Estimates from a network trained on simulations for materials that may not exist (not first-principles results).

Q: What does ML-r2SCAN meta-GGA give for a neutral O vacancy in RaTi5O11 [P21/c] (O-rich)?
A: The E_f is 5.13 eV.